ML estimates for materials that may not exist (not calculations)

[ML-HSE06 with spin–orbit coupling] interface of indium arsenide with InxGa1−xAs (x = 0.8125), coherently strained to (001)-oriented GaSb (remark: this method failed a lab check): ΔEv (first layer relative to the second layer) = -0.06 eV
[ML-DFT-r2SCAN] C20H24N4O6 in P-1: bulk modulus B0 = 13.0 GPa